Sr₂Pt₄Al₅ (Fmmm, no. 69) | ML-DFT (r2SCAN) | largest principal plasma frequency: 4.1 eV
Cr₂PdNi₆ (C2/m, no. 12) | ML-DFT (r2SCAN) | largest principal plasma frequency: 2.7 eV
SrAgGe (P6₃/mmc, no. 194) | ML-DFT (r2SCAN) | largest principal plasma frequency: 5.1 eV
LaTa₃Fe₂ (P4mm, no. 99) | ML-DFT (r2SCAN) | largest principal plasma frequency: 3.9 eV
Sc₆TaMg₅ (P4₂/nbc, no. 133) | ML-DFT (r2SCAN) | largest principal plasma frequency: 2.8 eV
Sr₂ZnCu₃As₄ (P4̄m2, no. 115) | ML-DFT (r2SCAN) | largest principal plasma frequency: 5.6 eV
Co3Pb2Sn2 (R-3m) | ML-DFT (r2SCAN) | largest principal plasma frequency: 3.5 eV
Y3Cu4Sn4 (Immm) | ML-DFT (r2SCAN) | largest principal plasma frequency: 3.8 eV